Output of a DFT surrogate for real and hypothetical materials:

amorphous germanium-antimony-selenium (6 at.% Ge, 16 at.% Sb and 78 at.% Se)
functional: ML-r2SCAN with HSE06's shift
remark: a learned potential made the glass; this method failed a lab check
predicted Tauc gap: 1.36 eV

amorphous tantalum-antimony-selenium (28 at.% Ta, 44 at.% Sb and 28 at.% Se)
functional: ML-r2SCAN with HSE06's shift
remark: a learned potential made the glass; this method failed a lab check
predicted Tauc gap: 1.25 eV

amorphous Ta63Sr23Si14 oxide
functional: ML-r2SCAN with HSE06's shift
remark: a learned potential made the glass; this method failed a lab check
predicted Tauc gap: 4.89 eV

amorphous B-Si-La-O (cation ratio B:Si:La = 52:38:10)
functional: ML-r2SCAN with HSE06's shift
remark: a learned potential made the glass; this method failed a lab check
predicted Tauc gap: 6.83 eV

amorphous Zr64Sr36 oxide
functional: ML-r2SCAN with HSE06's shift
remark: a learned potential made the glass; this method failed a lab check
predicted Tauc gap: 5.26 eV

amorphous Zr-Sr-O (cation ratio Zr:Sr = 56:44)
functional: ML-r2SCAN with HSE06's shift
remark: a learned potential made the glass; this method failed a lab check
predicted Tauc gap: 5.24 eV

amorphous Hf30.2Al7.5O43.6N18.7
functional: ML-r2SCAN with HSE06's shift
remark: a learned potential made the glass; this method failed a lab check
predicted Tauc gap: 3.77 eV

amorphous Si78Zn16Ca6 oxide
functional: ML-r2SCAN with HSE06's shift
remark: a learned potential made the glass; this method failed a lab check
predicted Tauc gap: 5.52 eV

amorphous Al72Y22Ti6 oxide
functional: ML-r2SCAN with HSE06's shift
remark: a learned potential made the glass; this method failed a lab check
predicted Tauc gap: 4.52 eV

amorphous Nb23Ga12Se57Te8
functional: ML-r2SCAN with HSE06's shift
remark: a learned potential made the glass; this method failed a lab check
predicted Tauc gap: 1.49 eV

amorphous Al-Ta-Hf-O (cation ratio Al:Ta:Hf = 53:38:9)
functional: ML-r2SCAN with HSE06's shift
remark: a learned potential made the glass; this method failed a lab check
predicted Tauc gap: 4.93 eV

amorphous B49Si35Zr16 oxide
functional: ML-r2SCAN with HSE06's shift
remark: a learned potential made the glass; this method failed a lab check
predicted Tauc gap: 6.06 eV